Within ML-r2SCAN, AlB₁₁C₃N₁₀ (Aem2, no. 39) is found to have a bulk modulus K of 129 GPa.